## SrTmNi6 [Pmm2]
ML-r2SCAN meta-GGA results
C<sub>33</sub>: 191 GPa

## orthorhombic GdAl [Pbcm, No. 57]
ML-r2SCAN meta-GGA results
C<sub>33</sub>: 124 GPa

## tetragonal Cu<sub>2</sub>CdH<sub>4</sub> [I-42m, No. 121]
ML-r2SCAN+rVV10 and r2SCAN results
C<sub>33</sub>: 90 GPa

## orthorhombic Zr<sub>6</sub>Bi<sub>2</sub>Ga [Amm2, No. 38]
ML-r2SCAN meta-GGA results
C<sub>33</sub>: 169 GPa

## monoclinic Na<sub>3</sub>Zn<sub>2</sub>AuO<sub>6</sub> [C2/m, No. 12]
ML-r2SCAN meta-GGA results
C<sub>33</sub>: 180 GPa

## orthorhombic Ho<sub>2</sub>MgAl<sub>2</sub> [Cmmm, No. 65]
ML-r2SCAN meta-GGA results
C<sub>33</sub>: 98 GPa

## tetragonal La<sub>5</sub>NiRu<sub>4</sub> [P4/mmm, No. 123]
ML-r2SCAN meta-GGA results
C<sub>33</sub>: 149 GPa

## Y2Hf2Ir3 [R-3m]
ML-r2SCAN meta-GGA results
C<sub>33</sub>: 182 GPa

## monoclinic Ca<sub>2</sub>Br<sub>2</sub>Si [C2/c, No. 15]
ML-r2SCAN meta-GGA results
C<sub>33</sub>: 56 GPa

## Pt2TeSe4 [P-3]
ML-r2SCAN+rVV10 results
C<sub>33</sub>: 59 GPa

## orthorhombic SrBaCdN<sub>2</sub> [Cmc2<sub>1</sub>, No. 36]
ML-r2SCAN+rVV10 results
C<sub>33</sub>: 92 GPa

## Sc2Ag3 [I4/mmm]
ML-r2SCAN meta-GGA results
C<sub>33</sub>: 139 GPa

## ScNi6V6 [P4mm]
ML-r2SCAN meta-GGA results
C<sub>33</sub>: 274 GPa

## tetragonal Ti<sub>4</sub>CoCu [P4/mmm, No. 123]
ML-r2SCAN meta-GGA results
C<sub>33</sub>: 179 GPa

## LuW2Co2 [I4/mmm]
ML-r2SCAN meta-GGA results
C<sub>33</sub>: 278 GPa

## tetragonal Fr<sub>2</sub>(N<sub>3</sub>)Br [P4/mbm, No. 127]
ML-r2SCAN+rVV10 results
C<sub>33</sub>: 34 GPa